At the ML-r2SCAN+rVV10 with HSE06 band edges level, monolayer GaTe on VS2 (remark: this method failed a lab check) shows a Schottky barrier to the conduction band of 1.61 eV.
At the ML-r2SCAN+rVV10 with HSE06 band edges level, monolayer PtTe2 contacted by PtTe (remark: this method failed a lab check) shows a Schottky barrier to the conduction band of 0.79 eV.
At the ML-r2SCAN+rVV10 with HSE06 band edges level, monolayer SnS on Tl(10-10) (remark: this method failed a lab check) shows a Schottky barrier to the conduction band of 0.66 eV.
According to ML-r2SCAN+rVV10 with HSE06 band edges, monolayer ZrSe2 contacted by TaSe2 (remark: this method failed a lab check) has a Schottky barrier to the conduction band of 0.64 eV.
At the ML-r2SCAN+rVV10 with HSE06 band edges level, monolayer SnO on Ta(111) (remark: this method failed a lab check) shows a Schottky barrier to the conduction band of 1.83 eV.
At the ML-r2SCAN+rVV10 with HSE06 band edges level, monolayer α-In2Se3 (octahedral In down) contacted by Fe (110) (remark: this method failed a lab check) shows a Schottky barrier to the conduction band of 0.01 eV.
At the ML-r2SCAN+rVV10 with HSE06 band edges level, monolayer PtS2 contacted by HfTe2 (remark: this method failed a lab check) shows a Schottky barrier to the conduction band of 0.68 eV.
According to ML-r2SCAN+rVV10 with HSE06 band edges, monolayer SnO on Y(0001) (remark: this method failed a lab check) has a Schottky barrier to the conduction band of 1.61 eV.